Surrogate-model predictions

## monoclinic HfO$_{2}$ (P2$_{1}$/c, monoclinic), diffusion of interstitial Pd, 1+ charge state
ML-predicted r2SCAN meta-GGA results
migration barrier: 2.75 eV

## theta-Al$_{2}$O$_{3}$, Mn in an interstitial position adjacent to substitutional Be on the Al site (Mn$_{\mathrm{i}}$–Be$_{\mathrm{Al}}$)
surrogate HSE06 hybrid DFT results
remark: shallow levels aren't counted
trap level E$_{t}$ − E$_{v}$ (0/-): 5.15 eV

## zinc-blende CdTe, substitutional Sc on the Cd site adjacent to substitutional Nb on the Cd site (ScCd–NbCd)
ML-predicted HSE06 hybrid DFT results
complex binding energy (> 0 is attractive) for Nb$_{\mathrm{Cd}}^{+}$ + Sc$_{\mathrm{Cd}}^{+}$ → (Nb$_{\mathrm{Cd}}$–Sc$_{\mathrm{Cd}}$)$^{2+}$: -0.18 eV

## zinc-blende SiC, substitutional Ti on the Si site adjacent to substitutional Cl on the C site (TiSi–ClC)
ML-estimated HSE06 hybrid DFT results
remark: shallow levels aren't counted
trap level E$_{t}$ − E$_{v}$ (3+/2+): 1.35 eV

## Si-I, F in an interstitial position adjacent to a Pd substitutional (F$_{\mathrm{i}}$–Pd$_{\mathrm{Si}}$)
ML-predicted HSE06 hybrid DFT results
complex binding energy (> 0 is attractive) for Pd$_{\mathrm{Si}}^{-}$ + F$_{\mathrm{i}}^{+}$ → (Pd$_{\mathrm{Si}}$–F$_{\mathrm{i}}$)$^{0}$: 1.05 eV

## 2H-WSe2 (P63/mmc), Nb on W's site next to Sn on W's site
estimated HSE06 hybrid DFT results
complex binding energy (> 0 is attractive) for E$_{F}$ = E$_{v}$ + E$_{g}$/2: -0.51 eV

## monoclinic ordered Hf$_{0.5}$Zr$_{0.5}$O$_{2}$ (Pc, monoclinic), substitutional Ta on the Hf site adjacent to substitutional Lu on the Hf site (TaHf–LuHf), chemically ordered alloy
ML-HSE06 hybrid DFT results
complex binding energy (> 0 is attractive) for Lu$_{\mathrm{Hf}}^{0}$ + Ta$_{\mathrm{Hf}}^{+}$ → (Lu$_{\mathrm{Hf}}$–Ta$_{\mathrm{Hf}}$)$^{+}$: 0.07 eV

## bixbyite In$_{2}$O$_{3}$, substitutional Mn on the In site adjacent to substitutional Ga on the In site (MnIn–GaIn)
estimated HSE06 hybrid DFT results
complex binding energy (> 0 is attractive) for neutral defects: 0.01 eV

## zircon-type HfSiO$_{4}$ (I4$_{1}$/amd, tetragonal), diffusion of interstitial Cu, neutral charge state
surrogate r2SCAN meta-GGA results
migration barrier: 0.17 eV

## rock-salt ZrN (Fm$\bar{3}$m, cubic), N-vacancy-assisted migration of N-site Si
surrogate r2SCAN meta-GGA results
migration barrier: 4.02 eV

## wurtzite GaN (P63mc), Mo on Ga's site next to interstitial Ga
ML-estimated HSE06 hybrid DFT results
complex binding energy (> 0 is attractive) for Mo$_{\mathrm{Ga}}^{2+}$ + Ga$_{\mathrm{i}}^{3+}$ → (Mo$_{\mathrm{Ga}}$–Ga$_{\mathrm{i}}$)$^{5+}$: -1.99 eV

## ceria (CeO$_{2}$), N in an interstitial position adjacent to substitutional N on the O site (N$_{\mathrm{i}}$–N$_{\mathrm{O}}$)
ML-HSE06 hybrid DFT results
complex binding energy (> 0 is attractive) for N$_{\mathrm{O}}^{-}$ + N$_{\mathrm{i}}^{+}$ → (N$_{\mathrm{O}}$–N$_{\mathrm{i}}$)$^{0}$: 1.15 eV